Values estimated by a neural network (not calculations):

Formula  Functional  Remark  Ideal work of separation (W_sep) [J/m²]
P-3m1 BaMg2Sb2(0001) on P63/mcm Zr5Al3C(0001), fit 3  ML-r2SCAN+rVV10  this method failed a lab check  2.0
film of hexagonal C (0001) on cubic ZnTe (110)  ML-r2SCAN+rVV10  this method failed a lab check  0.2
Pm-3m NdB6(111) on I-42m Zr3GeO8(101)  ML-r2SCAN+rVV10  this method failed a lab check  1.5
film of hexagonal MoC (11-20) on hexagonal MnAs (10-10)  ML-r2SCAN+rVV10  this method failed a lab check  2.4
Fm-3m Pt(110) on Cmcm InPO4(112)  ML-r2SCAN+rVV10  this method failed a lab check  1.3
film of cubic CoSi2 (111) on hexagonal Ru (10-11), coincidence cell 2  ML-r2SCAN+rVV10  this method failed a lab check  4.6
film of orthorhombic Ca2SiO4 (100) on tetragonal SrAu2O4 (112)  ML-r2SCAN+rVV10  this method failed a lab check  1.6
Fm-3m CaS(100) on Ibam SiSe2(010)  ML-r2SCAN+rVV10  this method failed a lab check  0.2
film of cubic KCl (100) on TiO2 (110) [P42/mnm], coincidence cell 2  ML-r2SCAN+rVV10  this method failed a lab check  0.3
film of cubic ZrRh3 (100) on cubic TiN (100)  ML-r2SCAN+rVV10  this method failed a lab check  3.0
P6222 NbGe2(0001) on P4/nmm BiOBr(001)  ML-r2SCAN+rVV10  this method failed a lab check  0.5
film of cubic Pb (111) on trigonal Ba3MgNb2O9 (01-11)  ML-r2SCAN+rVV10  this method failed a lab check  0.6
F-43m ZnSe(110) on Pm-3m PbTiO3(100), fit 2  ML-r2SCAN+rVV10  this method failed a lab check  0.5
film of hexagonal LaCu2 (10-11) on cubic NiO (100)  ML-r2SCAN+rVV10  this method failed a lab check  2.0
film of orthorhombic GeS (001) on tetragonal K2HgO2 (110)  ML-r2SCAN+rVV10  this method failed a lab check  0.5
film of tetragonal CuAl2 (211) on cubic Ac (100)  ML-r2SCAN+rVV10  this method failed a lab check  2.0
Ibam SiS2(100) on F-43m GaAs(111)B  ML-r2SCAN+rVV10  this method failed a lab check  0.2
P63/mmc Tm(0001) on P-3m1 Hf2N2S(01-11)  ML-r2SCAN+rVV10  this method failed a lab check  2.6
film of trigonal CaCd2P2 (10-11) on tetragonal FeF2 (101)  ML-r2SCAN+rVV10  this method failed a lab check  0.8
film of cubic NdZn (110) on monoclinic ZrSe3 (001)  ML-r2SCAN+rVV10  this method failed a lab check  2.0
film of cubic Cu3Au (111) on rhombohedral GeSb2Te4 (0001)  ML-r2SCAN+rVV10  this method failed a lab check  0.9
film of hexagonal MoSe2 (0001) on monoclinic InTaO4 (010)  ML-r2SCAN+rVV10  this method failed a lab check  0.4
film of TiSi2 (010) [Fddd] on orthorhombic Ag3AsS4 (010)  ML-r2SCAN+rVV10  this method failed a lab check  1.8
film of hexagonal MoSe2 (0001) on hexagonal MoTe2 (0001), coincidence cell 2  ML-r2SCAN+rVV10  this method failed a lab check  0.3